Machine-learning estimates, not calculations

- 4H-SiC (P6$_3$mc), Pt-N pair ($\mathrm{Pt_{Si}}$–$\mathrm{N_{i}}$): ML-HSE06 hybrid DFT binding energy E$_b$ (($\mathrm{Pt_{Si}}$–$\mathrm{N_{i}}$)$^{-2}$ formed from $\mathrm{Pt_{Si}}^{-1}$ + $\mathrm{N_{i}}^{-1}$, positive means attraction) 0.95 eV